Predictions of a model fitted to DFT for materials that may not exist (not simulated directly)

ML-DFT (PBEsol) predicts that Mo₂Cu₄BeMn (C2/m, monoclinic) has a bulk resistivity at room temperature of 32.0 micro-ohm cm.